Estimated by a model fitted to DFT

1. monoclinic HfO2 (space group P21/c, #14), Ta_Hf-B_Hf complex: ML-predicted HSE06 hybrid DFT binding energy E_b (isolated defects minus complex) for B_Hf′ + Ta_Hf• -> (B_Hf-Ta_Hf)× 0.55 eV
2. 4H-SiC (space group P63mc, #186), Zn_Si-Ga_Si complex: ML-estimated HSE06 hybrid DFT binding energy E_b (isolated defects minus complex) for Fermi level in the middle of the gap -0.86 eV
3. alpha-GaN, Cl_i-Be_Ga complex: surrogate HSE06 hybrid DFT binding energy E_b (isolated defects minus complex) for Be_Ga′ + Cl_i• -> (Be_Ga-Cl_i)× 1.74 eV
4. α-Al2O3, H_i-Be_Al complex: estimated HSE06 hybrid DFT binding energy E_b (isolated defects minus complex) for Fermi level at the valence band maximum 0.02 eV